The following values are all machine-learning estimates of the named functional's results, rather than calculations or measurements. Some random noise has been added.

Result for a substitutional In atom in the interfacial region of TiGe2/Ge(111) (remark: an idealized interface), surrogate r2SCAN level, interfacial segregation energy (energy at the preferred interface site, taking the semiconductor interior as zero): about -0.37 eV.
The interfacial dopant segregation energy obtained with surrogate r2SCAN for a single Se atom replacing Ge where RhGe meets Ge(001) (remark: an idealized interface) is -2.6 eV.
Using surrogate r2SCAN, we find that the best-site segregation energy (interface minus semiconductor interior) for one Sn atom in place of a host Si atom at the plane of contact between Y and Si(111) (remark: an idealized interface) is -1.2 eV.
We consider N substituting for Si at the Si(001) face beneath a layer of alpha-FeSi2 (remark: an idealized interface), for which the surrogate r2SCAN segregation energy per atom (most stable interface position minus a position inside the semiconductor) is about -0.9 eV.
Turning to an interstitial Pd atom at the interface of Ge(111) with an overlayer of PtPb4 (remark: an idealized interface), the surrogate r2SCAN segregation energy (final minus initial energy as the dopant leaves the semiconductor interior for the best interface site) amounts to -1.6 eV.
Based on surrogate r2SCAN, the segregation energy (energy change on moving the dopant from inside the semiconductor to its most stable interface site) for the Na interstitial at the interface that SiGe(001) forms with HfSi2 (C49) (remark: an idealized interface) is estimated at -1.97 eV.
If surrogate r2SCAN is used for an interface between Bi and SiGe(001) containing interstitial Cu (remark: an idealized interface), the resulting dopant segregation energy is -0.7 eV.
The table lists the surrogate r2SCAN solute segregation energy (energy with the dopant at its preferred interface site less that with it in the semiconductor) for the Mo_i defect at the buried interface of ZrNi3-covered Ge(001) (remark: an idealized interface) as -2.22 eV.
Going by surrogate r2SCAN, the bulk-to-interface segregation energy for the Zn-on-Si substitution at the junction of Na and SiGe(001) (remark: an idealized interface) should be -0.9 eV.
For the interface segregation energy for a single N atom replacing Ge at the Ge(111) face beneath a layer of NbB (remark: an idealized interface), the surrogate r2SCAN value is -3.0 eV.
If surrogate r2SCAN is used for the Ag interstitial at the buried interface of Zr-covered Ge(001) (remark: an idealized interface), the resulting segregation energy (negative when the best interface site is more stable than a site inside the semiconductor) is -2.7 eV.
With the surrogate r2SCAN functional, the bulk-to-interface segregation energy for one N atom in place of a host Ge atom located at the Ge(001)/amorphous TiZrO4 boundary (remark: an idealized interface; a learned potential made the glass) works out to -0.3 eV.
Turning to substitutional Sn at the junction of V3Ir and Ge(001) (remark: an idealized interface), the surrogate r2SCAN segregation energy (negative when the best interface site is more stable than a site inside the semiconductor) amounts to about -0.6 eV.
